{"compound": "BL Th5P2Se4", "method": "ML-r2SCAN+rVV10", "remark": "this method failed a lab check", "work of separation [J m⁻²]": 0.340}
{"compound": "BL AgGdP2Se6", "method": "ML-r2SCAN+rVV10", "remark": "this method failed a lab check", "work of separation [J m⁻²]": 0.263}
{"compound": "BL VI2", "method": "ML-r2SCAN+rVV10", "remark": "this method failed a lab check", "work of separation [J m⁻²]": 0.206}
{"compound": "bilayer AlZrSe4", "method": "ML-r2SCAN+rVV10", "remark": "this method failed a lab check", "work of separation [J m⁻²]": 0.312}
{"compound": "BL SSe", "method": "ML-r2SCAN+rVV10", "remark": "this method failed a lab check", "work of separation [J m⁻²]": 0.275}
{"compound": "bilayer V3SiTe6", "method": "ML-r2SCAN+rVV10", "remark": "this method failed a lab check", "work of separation [J m⁻²]": 0.336}
{"compound": "BL LiSbO2", "method": "ML-r2SCAN+rVV10", "remark": "this method failed a lab check", "work of separation [J m⁻²]": 0.275}
{"compound": "BL AuI", "method": "ML-r2SCAN+rVV10", "remark": "this method failed a lab check", "work of separation [J m⁻²]": 0.262}
{"compound": "bilayer TaAuSe4", "method": "ML-r2SCAN+rVV10", "remark": "this method failed a lab check", "work of separation [J m⁻²]": 0.321}
{"compound": "bilayer Sr2FeO3Cl", "method": "ML-r2SCAN+rVV10", "remark": "this method failed a lab check", "work of separation [J m⁻²]": 0.349}
{"compound": "BL CaCl2O4", "method": "ML-r2SCAN+rVV10", "remark": "this method failed a lab check", "work of separation [J m⁻²]": 0.309}
{"compound": "BL Sr2Al2S5", "method": "ML-r2SCAN+rVV10", "remark": "this method failed a lab check", "work of separation [J m⁻²]": 0.300}
{"compound": "BL Bi2Se3", "method": "ML-r2SCAN+rVV10", "remark": "this method failed a lab check", "work of separation [J m⁻²]": 0.287}
{"compound": "bilayer BiTeBr", "method": "ML-r2SCAN+rVV10", "remark": "this method failed a lab check", "work of separation [J m⁻²]": 0.234}
{"compound": "bilayer WO3", "method": "ML-r2SCAN+rVV10", "remark": "this method failed a lab check", "work of separation [J m⁻²]": 0.423}
{"compound": "bilayer Bi2Te3", "method": "ML-r2SCAN+rVV10", "remark": "this method failed a lab check", "work of separation [J m⁻²]": 0.301}
{"compound": "bilayer TaPt2Te2", "method": "ML-r2SCAN+rVV10", "remark": "this method failed a lab check", "work of separation [J m⁻²]": 0.386}
{"compound": "BL CsCSO3F3", "method": "ML-r2SCAN+rVV10", "remark": "this method failed a lab check", "work of separation [J m⁻²]": 0.141}
{"compound": "BL Sb2Se2S", "method": "ML-r2SCAN+rVV10", "remark": "this method failed a lab check", "work of separation [J m⁻²]": 0.297}
{"compound": "bilayer CaCl2(H2O)2", "method": "ML-r2SCAN+rVV10", "remark": "this method failed a lab check", "work of separation [J m⁻²]": 0.410}
{"compound": "BL Bi2TeSe2", "method": "ML-r2SCAN+rVV10", "remark": "this method failed a lab check", "work of separation [J m⁻²]": 0.291}
{"compound": "BL CoVS4", "method": "ML-r2SCAN+rVV10", "remark": "this method failed a lab check", "work of separation [J m⁻²]": 0.376}
{"compound": "BL NbOsSe4", "method": "ML-r2SCAN+rVV10", "remark": "this method failed a lab check", "work of separation [J m⁻²]": 0.366}
{"compound": "BL MnO", "method": "ML-r2SCAN+rVV10", "remark": "this method failed a lab check", "work of separation [J m⁻²]": 0.434}